{"compound": "cubic copper tantalum sulfide (110) on cubic magnesium stannide (111)", "method": "ML-r²SCAN+rVV10", "remark": "this method failed a lab check", "ideal work of separation [J/m^2]": 0.9}
{"compound": "(-111) triclinic Be3CaO4 surface", "space_group": "#2", "method": "ML-r²SCAN", "H adsorption energy (r2SCAN) [eV]": 1.4}
{"compound": "Pm-3m LaPb3(100) on P4mm PbTiO3(100)", "method": "ML-r²SCAN+rVV10 with HSE06 band edges", "remark": "this method failed a lab check", "Schottky barrier height for electrons [eV]": 0.2}
{"compound": "amorphous Ge0.18As0.21Se0.05S0.56", "method": "ML-r²SCAN+D3", "remark": "a learned potential made the glass", "per-atom formation energy [eV per atom]": -0.2}
{"compound": "monoclinic praseodymium niobate (110)/tetragonal silver indium telluride (001) heterointerface", "method": "ML-r²SCAN+rVV10 with HSE06 band edges", "remark": "4f levels left out", "VBM of the film relative to the substrate [eV]": -1.9}
{"compound": "Ir6ZnV2", "space_group": "C2/m", "method": "ML-r²SCAN", "ω_p [eV]": 3.3}
{"compound": "(310) monoclinic Pd7Cr3 surface", "space_group": "#12", "method": "ML-r²SCAN", "surface energy [J/m^2]": 1.8}
{"compound": "(100) cubic RhAsS surface", "space_group": "#198", "method": "ML-r²SCAN", "ionization potential [eV]": 5.2}